Within ML-r²SCAN, sodium chromium selenide (NaCr₃Se₅) (space group No. 12) is found to have an elastic constant (C44) of 31.4 GPa.

the Mn-Pt-Ga compound Mn₂PtGa₃ (space group No. 194) was studied in ML-r²SCAN, where its elastic constant (C44) equals 51.9 GPa.

Within ML-r²SCAN, MgBAsO₆ (space group No. 163) is found to have an elastic constant (C44) of 67.5 GPa.

ScNi₂Ge₂F₇ (space group No. 19) was studied in ML-r2SCAN+rVV10 and r2SCAN, where its elastic constant (C44) equals 15.5 GPa.

Fe₄Si₂Ni₄Rh₃ (space group No. 8) was studied in ML-r²SCAN, where its elastic constant (C44) equals 100.3 GPa.

CaTe₈O₁₄ (space group No. 55) was studied in ML-r²SCAN, where its elastic constant (C44) equals 21.1 GPa.

Within ML-r²SCAN, the Ta-W-Ti compound Ta₂W₂Ti (space group No. 139) is found to have an elastic constant (C44) of 69.7 GPa.

Fe₄S₅F₃ (space group No. 65) was studied in ML-r2SCAN+U, where its elastic constant (C44) equals 25.7 GPa.

the Ni-In-Sn compound Ni₂InSn (space group No. 25) was studied in ML-r²SCAN, where its elastic constant (C44) equals 54.3 GPa.

Within ML-r2SCAN+rVV10, yttrium scandium antimonide (Y₆ScSb₈) (space group No. 225) is found to have an elastic constant (C44) of 22.2 GPa.

Within ML-r2SCAN+rVV10, C₁₄H₈Ni₂N₂O₁₀ (space group No. 14) is found to have an elastic constant (C44) of 18.7 GPa.

Within ML-r²SCAN, CaRuCuGe2 (space group I-4m2) is found to have an elastic constant (C44) of 52.4 GPa.

the Y-Ni-Pb compound Y₁₂Ni₆Pb (space group No. 204) was studied in ML-r²SCAN, where its elastic constant (C44) equals 27.2 GPa.

strontium aluminum arsenide (Sr₃AlAs₃) (space group No. 62) was studied in ML-r²SCAN, where its elastic constant (C44) equals 27.0 GPa.

Within ML-r2SCAN+rVV10, Au2H2BrN3Zn (space group P21/c) is found to have an elastic constant (C44) of 13.9 GPa.

Within ML-r2SCAN+U, La₃FeO₅(OH)₃ (space group No. 11) is found to have an elastic constant (C44) of 37.2 GPa.

Within ML-r2SCAN+U, MnCrP₂O₇ (space group No. 5) is found to have an elastic constant (C44) of 77.6 GPa.

the Sc-Fe-Al-Ga compound Sc₃FeAl₃Ga₂ (space group No. 189) was studied in ML-r²SCAN, where its elastic constant (C44) equals 92.2 GPa.

LaCdIrO6 (space group P312) was studied in ML-r²SCAN, where its elastic constant (C44) equals 41.8 GPa.

Within ML-r²SCAN, the La-Y-Zn-Au compound La₃YZn₃Au₅ (space group No. 6) is found to have an elastic constant (C44) of 25.0 GPa.

Y4BiSb2Se (space group P2/m) was studied in ML-r²SCAN, where its elastic constant (C44) equals 58.2 GPa.

Within ML-r2SCAN+U, Cu2(SeO4)3 (space group R-3) is found to have an elastic constant (C44) of 33.5 GPa.

K₃Er(BO₃)₂ (space group No. 148) was studied in ML-r²SCAN, where its elastic constant (C44) equals 18.6 GPa.

V2Ag3Ge (space group Pm-3n) was studied in ML-r²SCAN, where its elastic constant (C44) equals 57.3 GPa.

Within ML-r2SCAN+rVV10, C₇H₁₂Be₂O₁₁S (space group No. 2) is found to have an elastic constant (C44) of 13.0 GPa.

Within ML-r²SCAN, the Ca-Ir-Pt-Al compound Ca₂IrPt₃Al₄ (space group No. 115) is found to have an elastic constant (C44) of 39.9 GPa.

CaIrCuSi2 (space group I-4m2) was studied in ML-r²SCAN, where its elastic constant (C44) equals 74.0 GPa.

Sr₂Fe₂P₂C (space group No. 12) was studied in ML-r²SCAN, where its elastic constant (C44) equals 47.8 GPa.

Within ML-r²SCAN, TaTiSi₂Mo₂ (space group No. 164) is found to have an elastic constant (C44) of 115.4 GPa.

Within ML-r²SCAN, Fe3Co2Ni3P4 (space group P-6m2) is found to have an elastic constant (C44) of 81.3 GPa.

Within ML-r²SCAN, Ti₁₀V₃S₃O₅ (space group No. 71) is found to have an elastic constant (C44) of 96.9 GPa.

Within ML-r²SCAN, BaSr3(SiO3)4 (space group R32) is found to have an elastic constant (C44) of 35.3 GPa.